# Neural-network predictions for known or invented materials

Calculations on CaCd4O5 (space group P-31c, No. 163) with ML-DFT-r2SCAN yield a net magnetic moment of 0.00 μB per atom. With ML-r2SCAN, of the electrons alone, at long wavelengths, we obtain for GaTaC2 (space group Pna21) a birefringence of 0.15. Calculations on interstitial H in WMoS4 (space group Cmm2) (in the growth that favours it most) with ML-r2SCAN+rVV10 with HSE06 band edges (remark: further charges may be stable) yield a formation energy with Fermi level at valence band top (charge 0) of 2.4 eV. With ML-GW (G0W0 from HSE06), we obtain for CsLi2(SH)3 (space group Pca21) a predicted least direct gap with spin-orbit coupling of 5.8 eV. With ML-r2SCAN+rVV10, we obtain for a-Te-Sb-Ga (21 at.% Sb and 4 at.% Ga, balance Te) (remark: a learned potential made the glass) a mean bond length of 2.87 Å. With ML-DFT-r2SCAN, we obtain for Sr16Mg7Co4Pt (space group P4/nmm) a lowest plasma frequency of 1.4 eV. With ML-r2SCAN shifted to the HSE06 gap, we obtain for Ag3F11NiTiTl2 (space group P21212, No. 18) a refractive index at long wavelengths of 1.8. With ML-DFT-r2SCAN, we obtain for Al4Co2ScTi (space group Amm2, No. 38) a permittivity at 633 nm (ε2) of 21. With ML-r2SCAN shifted to the HSE06 gap, we obtain for Gd2MnO5 (space group Cmcm, No. 63) an onset of direct absorption at 1 per μm of 3.0 eV. With ML-r2SCAN+rVV10, we obtain for Tl2PtCl6(100) [Fm-3m] on MgSb2O6(100) [P42/mnm] an interface dipole of -0.8 eV. With ML-DFT-r2SCAN, we obtain for Be2IrPt (space group Fm-3m, No. 225) an interband ε2 (1 eV) of 14. Calculations on CaFeIn (space group P4/nmm, No. 129) with ML-DFT-r2SCAN yield a largest spin moment within a sphere of 2.8 μB.